Task: estimate the ML-r2SCAN+rVV10 with HSE06 band edges result for Si on Ga's site in In2GaF5 [C2/c] (in the growth that favours it most) (remark: further charges may be stable).
Answer: defect formation energy E^f for a mid-gap Fermi level 0.99 eV

Task: estimate the ML-HSE06 result for the H interstitial in Ag2CdSnSeS3 [Cm] (remark: further charges may be stable).
Answer: (+1/0) level relative to the valence band maximum 1.11 eV

Task: estimate the ML-r2SCAN+rVV10 result for Os(0001) deposited on NaF(001) (rock salt structure) (remark: this method failed a lab check).
Answer: W_sep 0.42 J/m2

Task: estimate the ML-r2SCAN result for Ca2BeCd3P4 (22-1) [C2/m].
Answer: VBM depth below vacuum 4.25 eV

Task: estimate the ML-r2SCAN with HSE06's shift result for a-SnTiTeS (atomic ratio Sn:Ti:Te:S = 13:6:50:31) (remark: a learned potential made the glass; this method failed a lab check).
Answer: predicted Tauc band gap 0.58 eV

Task: estimate the ML-r2SCAN result for Ca3DyRhO6 [R-3c].
Answer: formation enthalpy -2.84 eV per atom

Task: estimate the ML-r2SCAN+rVV10 result for Co(0001) on WB(112) (α-MoB structure) (remark: this method failed a lab check).
Answer: W_sep 4.37 J/m2

Task: estimate the ML-r2SCAN+rVV10 result for tetragonal NbIr(110) grown on SrSb2Nb2O9(110) [Cmc21] (remark: this method failed a lab check).
Answer: W_sep 2.52 J/m2

Task: estimate the ML-r2SCAN result for largely disordered Be3Pt deposited on amorphous HfSiO4, interfacial oxygen 2 nm⁻² (remark: a learned potential made the glass).
Answer: rigid work of separation 2.51 J/m2

Q: What does ML-r2SCAN+U and HSE06 give for Ca8Y7Ta8Fe8BiO48 [Pc]?
A: The ε(0) is 24.6.

Q: What does ML-r2SCAN give for Y2Pd5Cu5 [C2/m]?
A: The resistivity ρ at 300 K is 10.8 μΩ-cm.

Task: estimate the ML-r2SCAN with HSE06 band edges result for a Cl-on-O substitution in CaBi2O4 [C2/m] (optimal growth conditions for forming the defect) (remark: further charges may be stable).
Answer: defect formation energy E^f for a mid-gap Fermi level 0.75 eV

Task: estimate the ML-r2SCAN result for K3CuSnICl5 [P63/mcm].
Answer: hole effective mass mp* 4.8 m₀

Task: estimate the ML-r2SCAN result for CaY2Zn2 [Cmcm].
Answer: bulk elastic modulus 44.0 GPa

Task: estimate the ML-HSE06 result for NaSrAlTiO5 (100) [C2] (from the bulk band edges).
Answer: VBM depth below vacuum 6.68 eV

Q: What does ML-r2SCAN+rVV10 give for a-In25.5Zn16Ga1.7O56.8 (remark: a learned potential made the glass)?
A: The formation energy per atom is -1.70 eV per atom.

Q: What does ML-r2SCAN+rVV10 give for trigonal Sc2C(0001) grown on tetragonal MgF2(101) (remark: this method failed a lab check)?
A: The W_sep is 1.32 J/m2.

Task: estimate the ML-r2SCAN+rVV10 result for a-Si19.3Al13.7B4.1O57.8N5 (remark: a learned potential made the glass).
Answer: formation energy per atom -2.80 eV per atom

Q: What does ML-r2SCAN+rVV10 give for Na2Mg3Cl8 [R-3m]?
A: The effective mass of electrons is 0.41 m₀.

Q: What does ML-r2SCAN+rVV10 give for Al(001) on CoSi2(111) (fluorite structure) (remark: this method failed a lab check)?
A: The W_sep is 2.55 J/m2.

Q: What does ML-r2SCAN+rVV10 give for a-GeSbSe (atomic ratio Ge:Sb:Se = 42:25:33) (remark: a learned potential made the glass)?
A: The Young's modulus of elasticity is 36.1 GPa.

Q: What does ML-RPBE give for the (111) surface of Ru [Fm-3m]?
A: The ΔE_H (RPBE) is -0.43 eV.

Task: estimate the ML-r2SCAN result for the (100) surface of Mg8GePd4Pb4Au5 [I-4m2].
Answer: γ_surf 0.79 J/m2

Q: What does ML-r2SCAN give for GeVN3 [Pmn21]?
A: The predicted band gap Eg is 0.94 eV.